These calculated values have been blurred a little, so none is exact.

Within approximate HSE06 hybrid DFT, the association energy for EF at the VBM (energy released on pairing) for the (S(O)–H(i)) defect complex in wurtzite zinc(II) oxide (No. 186) (remark: the host may rearrange around S_O(+2)) comes to about 0.18 eV.
For the association energy for EF at midgap (energy released on pairing) of F on O's site next to a vacancy of O in hexagonal La2O3 (P-3m1), approximate HSE06 hybrid DFT yields -0.29 eV.
In the case of Te on As's site next to a vacancy of As in zinc-blende AlAs (F-43m) (remark: the host may rearrange around Te_As–v_As(-1); Te_As–v_As can rearrange into a lower defect), the association energy for EF at the CBM (energy released on pairing) from approximate HSE06 hybrid DFT is about 1.0 eV.
Here the association energy for EF at midgap (energy released on pairing) for the (Cl(O)–N(O)) defect complex in alpha-aluminium oxide is given by approximate HSE06 hybrid DFT as 0.4 eV.
Entry for the (In(Si)–O(i)) defect complex in elemental silicon-I: approximate r2SCAN meta-GGA association energy for In(Si)^- + O(i)^0 ⇌ (In(Si)-O(i))^- (energy released on pairing) = about -0.36 eV.
The table lists the approximate HSE06 hybrid DFT association energy for Mg(Ga)^- + Mg(Ga)^- ⇌ (Mg(Ga)-Mg(Ga))^2- (energy released on pairing) for the (Mg(Ga)–Mg(Ga)) defect complex in beta-gallia (No. 12) as about -0.57 eV.
The association energy for EF at the VBM (energy released on pairing) for As on Si's site next to S on C's site in 4H-SiC (P63mc), according to approximate HSE06 hybrid DFT, is about -1.22 eV.
With approximate HSE06 hybrid DFT, the association energy for EF at the VBM (energy released on pairing) for the (Ga(Sn)–K(Sn)) defect complex in alpha-stannous oxide is about 0.4 eV.
For the association energy for F(O)^+ + N(O)^- ⇌ (F(O)-N(O))^0 (energy released on pairing) for F on O's site next to N on O's site in wurtzite ZnO (P63mc), the approximate HSE06 hybrid DFT value is 0.75 eV.
We report the approximate PBE0 association energy for F(O)^+ + Ti(Zr)^0 ⇌ (F(O)-Ti(Zr))^+ (energy released on pairing) for F on O's site next to Ti on Zr's site in monoclinic ZrO2 (P21/c) as about 0.08 eV.
Using approximate PBE0, we find that the association energy for F(O)^0 + V(O)^- ⇌ (F(O)-V(O))^- (energy released on pairing) for the (F(O)–V(O)) defect complex in monoclinic hafnium dioxide (No. 14) is 0.88 eV.
The approximate HSE06 hybrid DFT result for the association energy for EF at the VBM (energy released on pairing) of the (C(N)–V(N)) defect complex in hexagonal boron nitride (remark: C_N–v_N(+2) has rearranged away from the named sites) is 0.8 eV.
The approximate PBE0 number for the association energy for H(i)^+ + O(i)^0 ⇌ (H(i)-O(i))^+ (energy released on pairing) of interstitial H next to interstitial O in monoclinic HfO2 (P21/c) is about 0.09 eV.
The approximate HSE06 hybrid DFT data give the association energy for EF at the VBM (energy released on pairing) for Mg on Al's site next to Zr on Al's site in wurtzite AlN (P63mc) as about 0.7 eV.
For reference, the approximate HSE06 hybrid DFT association energy for Fermi level at the host's own trapped hole's level (energy released on pairing) for the (La(Hf)–Nb(Hf)) defect complex in monoclinic hafnium dioxide (No. 14) (remark: the host may rearrange around La_Hf(+2)) is -0.03 eV.
The approximate HSE06 hybrid DFT data give the association energy for Pt(Si)^0 + Na(i)^+ ⇌ (Pt(Si)-Na(i))^+ (energy released on pairing) for Pt on Si's site next to interstitial Na in diamond cubic Si (Fd-3m) as about 0.3 eV.
For a system consisting of the (Cl(S)–V(S)) defect complex in zinc blende ZnS, the approximate HSE06 hybrid DFT association energy for EF at midgap (energy released on pairing) is about 0.06 eV.
Here the association energy for EF at the VBM (energy released on pairing) for the (C(N)–Ge(Ga)) defect complex in alpha-gallium(III) nitride (remark: the host may rearrange around C_N(+3)) is given by approximate HSE06 hybrid DFT as 0.02 eV.
